Estimates, from a fitted model

Columns: ML-estimated linear thermal expansivity [×10⁻⁶ K⁻¹]; ML-estimated fusion temperature [K]; ML-estimated enthalpy of formation [eV atom⁻¹]; ML-estimated incompressibility [GPa]; ML-estimated modulus of elasticity [gigapascals]
Ag2Ga0.01Si0.99Se3 = 10.4 950 -0.33 45.2 36.2
Co2PHO5 = 9.1 1200 -1.81 83 93
RbCu<sub>0.05</sub>Mg<sub>0.95</sub>F<sub>3</sub> = 17.0 1300 -3.49 67 102
Pt<sub>0.8</sub>Ir<sub>0.2</sub> = 8.4 1900 0.07 281 214
NiLi<sub>2</sub> = 27.2 760 -0.02 40.3 42.3
In4Ge3O12 = 5.7 1800 -1.95 151 155
NaLi<sub>2</sub>TlF<sub>6</sub> = 28.8 920 -2.65 46.3 61
LiCrH<sub>3</sub>O<sub>5</sub> = 23.8 600 -1.47 24.8 33.8